Surrogate-model predictions

S36Ga34Se30 glass
functional: ML-r²SCAN+rVV10
remark: a learned potential made the glass
per-atom formation energy: -0.53 eV per atom